KFeO2 (C2/c, #15) / ML-r2SCAN+U / static dielectric constant 8.9
Cr3Nb (Immm), (011) surface / ML-r2SCAN / work function 3.86 eV
amorphous Si16Al5Te74Se5 / ML-r2SCAN (remark: a learned potential made the glass) / static dielectric constant 18.4
DyAlO3 perovskite / ML-r2SCAN+U / bulk modulus 216 GPa
LaCo15Si2B9Pt9 (P63mc) / ML-r2SCAN / shear modulus 87 GPa
Fe (I41/amd, #141), single ruthenium impurity atom / ML-r2SCAN / heat of solution from its element 0.35 eV
Ti3V2RuO11 (P21/m) / ML-r2SCAN+U / shear modulus 90 GPa
Sb3CsSe2 (P-3m1, #164) / ML-r2SCAN+D4 / shear modulus 13.0 GPa